| crystal | space group | method | optical absorption per unit volume of a small spherical particle in water between 400 and 700 nm [μm²/μm³] |
|---|---|---|---|
| CrFeNb2SiTi | P4/mmm | ML-r2SCAN meta-GGA | 9.2 |
| CaRh4Si2 | P42/mnm | ML-r2SCAN meta-GGA | 14.0 |
| CdZrBi | P4/nmm | ML-r2SCAN meta-GGA | 10.2 |
| Au3GeHf2Pt6Sn4 | Ima2 | ML-r2SCAN meta-GGA | 13.5 |
| Ba3P24Sc | P4/mmm | ML-r2SCAN meta-GGA | 7.45 |
| Ni2Pt5Ti3Zn4 | Cmm2 | ML-r2SCAN meta-GGA | 10.4 |
| CdF6KRb2 | I4/m | ML-r2SCAN meta-GGA | 3.08 |
| Ca2Ir4P3Zn | P-4m2 | ML-r2SCAN meta-GGA | 16.5 |
| Dy3Ti3CoSbIr | P4mm | ML-r2SCAN meta-GGA | 13.3 |
| Ag2SeTe | P63/mmc | ML-r²SCAN+rVV10 | 26.6 |
| Ca4SnAs3Pd12 | Immm | ML-r2SCAN meta-GGA | 21.1 |
| Ge4Pd3PtSr2 | P-4m2 | ML-r2SCAN meta-GGA | 35.3 |
| LaRh2Al5 | Immm | ML-r2SCAN meta-GGA | 19.8 |
| InPd4Zr | Cmmm | ML-r2SCAN meta-GGA | 11.9 |
| LaAg4Bi6 | P-6m2 | ML-r2SCAN meta-GGA | 13.7 |
| Ba3La4S8 | C2/m | ML-r²SCAN+rVV10 | 2.46 |
| Au6Zn | R-3m | ML-r2SCAN meta-GGA | 33.1 |
| SrMg24Zn6Sn7 | P1 | ML-r2SCAN meta-GGA | 8.72 |
| Dy5Zr3 | C2/m | ML-r2SCAN meta-GGA | 15.7 |
| GeMo6Sn | Pm-3 | ML-r2SCAN meta-GGA | 8.37 |
| Mg8PtRu2 | Immm | ML-r2SCAN meta-GGA | 17.2 |
| Y2Ru3Pd | R-3m | ML-r2SCAN meta-GGA | 11.6 |
| Ir3P3Pt5 | R3m | ML-r2SCAN meta-GGA | 15.0 |
| Ag2Al5InO2 | I4/mmm | ML-r2SCAN meta-GGA | 12.6 |